Task: estimate the ML-r2SCAN result for a neutral S vacancy in RhV2S6 in C2/m (S-rich).
Answer: formation enthalpy 1.00 eV